ML estimates for real and hypothetical materials (not first-principles results):

- crystalline Ti3HfN4 on amorphous ZrO2: ML-r²SCAN (remark: a learned potential made the glass; this method failed a lab check) effective workfunction Φ_eff 3.60 eV
- crystalline HfVN2 on amorphous SiO2: ML-r²SCAN (remark: a learned potential made the glass; this method failed a lab check) effective workfunction Φ_eff 3.28 eV
- a-Al2O3/crystalline MoTaC2 interface, with 4.5 interfacial O atoms per nm²: ML-r²SCAN (remark: a learned potential made the glass; this method failed a lab check) effective workfunction Φ_eff 4.26 eV
- a-HfO2/Zr3Mg interface: ML-r²SCAN (remark: a learned potential made the glass; this method failed a lab check) effective workfunction Φ_eff 3.38 eV
- a-Al2O3/SrMo interface: ML-r²SCAN (remark: a learned potential made the glass; this method failed a lab check) effective workfunction Φ_eff 3.29 eV
- a-ZrO2/Lu3W interface: ML-r²SCAN (remark: a learned potential made the glass; this method failed a lab check) effective workfunction Φ_eff 3.56 eV
- crystalline Nb3Au on amorphous ZrO2: ML-r²SCAN (remark: a learned potential made the glass; this method failed a lab check) effective workfunction Φ_eff 3.78 eV
- a-Al2O3/crystalline HfWN2 interface, with 7 interfacial O atoms per nm²: ML-r²SCAN (remark: a learned potential made the glass; this method failed a lab check) effective workfunction Φ_eff 5.10 eV
- a-ZrO2/crystalline Ti3WC4 interface, with 7 interfacial O atoms per nm²: ML-r²SCAN (remark: a learned potential made the glass; this method failed a lab check) effective workfunction Φ_eff 3.82 eV
- a-HfO2/crystalline Hf3TaN4 interface: ML-r²SCAN (remark: a learned potential made the glass; this method failed a lab check) effective workfunction Φ_eff 4.36 eV
- a-SiO2/Ti3Pd interface: ML-r²SCAN (remark: a learned potential made the glass; this method failed a lab check) effective workfunction Φ_eff 3.88 eV
- a-Al2O3/crystalline Ru3Zn interface: ML-r²SCAN (remark: a learned potential made the glass; this method failed a lab check) effective workfunction Φ_eff 4.73 eV
- a-SiO2/crystalline VWN2 interface: ML-r²SCAN (remark: a learned potential made the glass; this method failed a lab check) effective workfunction Φ_eff 3.87 eV
- crystalline TaTiN2 on amorphous SiO2: ML-r²SCAN (remark: a learned potential made the glass; this method failed a lab check) effective workfunction Φ_eff 4.79 eV
- a-HfO2/Ru3Fe interface: ML-r²SCAN (remark: a learned potential made the glass; this method failed a lab check) effective workfunction Φ_eff 4.37 eV
- a-ZrO2/crystalline AgZr interface: ML-r²SCAN (remark: a learned potential made the glass; this method failed a lab check) effective workfunction Φ_eff 3.62 eV
- a-Al2O3/crystalline Cr3Nb interface: ML-r²SCAN (remark: a learned potential made the glass; this method failed a lab check) effective workfunction Φ_eff 4.00 eV
- crystalline CdHf on amorphous HfO2: ML-r²SCAN (remark: a learned potential made the glass; this method failed a lab check) effective workfunction Φ_eff 3.54 eV
- a-ZrO2/largely disordered Lu3Nb interface, with 7 interfacial O atoms per nm²: ML-r²SCAN (remark: a learned potential made the glass; this method failed a lab check) effective workfunction Φ_eff 3.45 eV
- Pt3Pb on amorphous ZrO2: ML-r²SCAN (remark: a learned potential made the glass; this method failed a lab check) effective workfunction Φ_eff 4.68 eV
- a-ZrO2/crystalline AuNb interface, with 2 interfacial O atoms per nm²: ML-r²SCAN (remark: a learned potential made the glass; this method failed a lab check) effective workfunction Φ_eff 4.03 eV
- a-HfO2/crystalline AgIr interface: ML-r²SCAN (remark: a learned potential made the glass; this method failed a lab check) effective workfunction Φ_eff 4.64 eV
- a-SiO2/Zr3Ti interface: ML-r²SCAN (remark: a learned potential made the glass; this method failed a lab check) effective workfunction Φ_eff 3.66 eV
- crystalline W3YN4 on amorphous ZrO2 with 2 O/nm² between them: ML-r²SCAN (remark: a learned potential made the glass; this method failed a lab check) effective workfunction Φ_eff 3.77 eV
- CdTi on amorphous Al2O3 with 2 O/nm² between them: ML-r²SCAN (remark: a learned potential made the glass; this method failed a lab check) effective workfunction Φ_eff 3.82 eV
- a-ZrO2/Zn3Cd interface, with 4.5 interfacial O atoms per nm²: ML-r²SCAN (remark: a learned potential made the glass; this method failed a lab check) effective workfunction Φ_eff 4.42 eV
- La on amorphous HfSiO4: ML-r²SCAN (remark: a learned potential made the glass; this method failed a lab check) effective workfunction Φ_eff 3.71 eV
- a-HfO2/crystalline GaZrAg2 interface: ML-r²SCAN (remark: a learned potential made the glass; this method failed a lab check) effective workfunction Φ_eff 3.73 eV
- a-ZrO2/crystalline Pt3Nb interface: ML-r²SCAN (remark: a learned potential made the glass; this method failed a lab check) effective workfunction Φ_eff 4.55 eV
- a-Al2O3/largely disordered RhSc interface: ML-r²SCAN (remark: a learned potential made the glass; this method failed a lab check) effective workfunction Φ_eff 3.59 eV
- a-SiO2/Sn3Ti interface: ML-r²SCAN (remark: a learned potential made the glass; this method failed a lab check) effective workfunction Φ_eff 4.18 eV
- Y3Al on amorphous HfSiO4 with 4.5 O/nm² between them: ML-r²SCAN (remark: a learned potential made the glass; this method failed a lab check) effective workfunction Φ_eff 3.70 eV